* Ba₃Al₃P₅ (R3̄c): ML-r2SCAN+rVV10 mean electron mass 1.90 electron masses
* Cs2Au2P2S6 (C2/m): ML-r2SCAN+rVV10 mean electron mass 0.46 electron masses
* PaO₂Cl (Cmcm): ML-r2SCAN+rVV10 mean electron mass 16.9 electron masses
* MgGe₂Br₆ (C2/m): ML-r2SCAN+rVV10 mean electron mass 0.51 electron masses